## monoclinic Rb3Sc7O9Se3 (space group C2/c)
ML-r2SCAN results
ε∞ (r2SCAN): 4.45

## rhombohedral La3Si2Ag2B2 (space group R3)
ML-r2SCAN results
ħω_p: 1.86 eV

## orthorhombic LaReO4(CO3) (space group Iba2), (010) facet
ML-r2SCAN+rVV10 results
surface energy: 0.40 J m⁻²

## orthorhombic Nd2ZrO5 (101) (space group Pnma)
ML-RPBE results
RPBE ΔE_ads(*H): 0.90 eV